Formula  Space group  Case  Theory  Migration barrier [eV]
tetragonal Sc4Cu3SbS8  I-42d, No. 122  Cu vacancy (V_Cu) diffusion, ion charge: 1, path: the easiest  ML-HSE06 on a learned potential's paths  0.64
CrS2  P63/mmc  S migration by the interstitial mechanism, path: the easiest  ML-r²SCAN+rVV10 on a learned potential's paths  0.47
tetragonal Fe2Ir  I4/mmm, No. 139  interstitial Fe (Fe_i) diffusion, path: the easiest  ML-r²SCAN on a learned potential's paths  0.35
cubic AlTi7B8  Fm-3m, No. 225  B vacancy (V_B) diffusion, path: the easiest  ML-r²SCAN on a learned potential's paths  2.27
PdSc2O4  Immm  O migration by the interstitial mechanism, charge: 2, path: the easiest  ML-r²SCAN on a learned potential's paths  0.94
cubic Hf3TiC4  Pm-3m, No. 221  C vacancy (V_C) diffusion, path: the easiest  ML-r²SCAN on a learned potential's paths  4.19
orthorhombic zirconyl oxalate (ZrO(C2O4))  Pnma, No. 62  O vacancy (V_O) diffusion, ion charge: -2, path: the easiest  ML-r²SCAN on a learned potential's paths  0.82
cubic Zn4Te3Se  P-43m, No. 215  Zn vacancy (V_Zn) diffusion, ion charge: 2, path: the easiest  ML-HSE06 on a learned potential's paths  1.16
trigonal ditantalum carbide (Ta2C)  P-3m1, No. 164  Ta vacancy (V_Ta) diffusion, path: the easiest  ML-r²SCAN on a learned potential's paths  3.14
hexagonal Mn3Co(BN)3  P63/m, No. 176  interstitial Mn (Mn_i) diffusion, ion charge: 2, path: the easiest  ML-r²SCAN on a learned potential's paths  1.43
cubic strontium monosulfide (SrS)  Fm-3m, No. 225  Sr vacancy (V_Sr) diffusion, ion charge: 2, path: the easiest  ML-r²SCAN+rVV10 on a learned potential's paths  1.91
Mn2Sc2O7  Fd-3m  Sc migration by the interstitial mechanism, charge: 3, path: the easiest  ML-r²SCAN+U on a learned potential's paths  1.58